Compound & Functional & Remark & Electron barrier height [eV] \\
\hline
Au(111) (Fm-3m) on KMgF3(100) (Pm-3m) & ML-r2SCAN+rVV10 with HSE06 band edges & this method failed a lab check & 5.1 \\
Ni3Sn4(001) (C2/m) on ScN(100) (Fm-3m) & ML-r2SCAN+rVV10 with HSE06 band edges & this method failed a lab check & 0.0 \\
Im-3m W(110) on R-3c Fe2O3(0001) & ML-r2SCAN+rVV10 with HSE06 band edges & this method failed a lab check & 0.9 \\
Fd-3m YRh2(110) on I4/mcm Ba3TiS5(001) & ML-r2SCAN+rVV10 with HSE06 band edges & this method failed a lab check & 0.4 \\
DyH2(111) (Fm-3m) on ScAlN2(100) (Pmc21) [wurtzite (11-20)], coincidence cell 2 & ML-r2SCAN+rVV10 with HSE06 band edges & this method failed a lab check; 4f levels left out & 1.5 \\
Fm-3m ZrB12(111) on Pnma MgB4(100) & ML-r2SCAN+rVV10 with HSE06 band edges & this method failed a lab check & 1.2 \\
ScAs(100) (Fm-3m) on Sc2S3(111) (Fddd) & ML-r2SCAN+rVV10 with HSE06 band edges & this method failed a lab check & 0.3 \\
HfTe2(0001) (P-3m1) on BaTiO3(110) (P4mm) & ML-r2SCAN+rVV10 with HSE06 band edges & this method failed a lab check & 1.2 \\
Pbam Ru5Si3(110) on Fm-3m K2SiF6(111) & ML-r2SCAN+rVV10 with HSE06 band edges & this method failed a lab check & 4.0 \\
NbP(001) (I41md) on CsF(100) (Fm-3m) & ML-r2SCAN+rVV10 with HSE06 band edges & this method failed a lab check & 0.7 \\
ZrH2(101) (I4/mmm) on CdSiAs2(110) (I-42d) & ML-r2SCAN+rVV10 with HSE06 band edges & this method failed a lab check & 0.6 \\
HoHg(110) (Pm-3m) on KNdS2(10-14) (R-3m) & ML-r2SCAN+rVV10 with HSE06 band edges & this method failed a lab check; 4f levels left out & 0.2 \\
Ta5Si3(101) (I4/mcm) on InF3(0001) (R-3c) & ML-r2SCAN+rVV10 with HSE06 band edges & this method failed a lab check & 0.3 \\
Fm-3m Ag(110) on P42/mbc SeO2(100) & ML-r2SCAN+rVV10 with HSE06 band edges & this method failed a lab check & 0.9 \\
LaH2(110) (Fm-3m) on LaAlO3(110) (Pm-3m) & ML-r2SCAN+rVV10 with HSE06 band edges & this method failed a lab check & 0.4 \\
TiSb2(110) (I4/mcm) on CdTe(100) (F-43m) & ML-r2SCAN+rVV10 with HSE06 band edges & this method failed a lab check & 0.5 \\